Crystal  Symmetry  Theory  ΔHf [eV/atom]
triclinic Y2ZnSe4  P-1, #2  ML-r²SCAN+rVV10  -1.75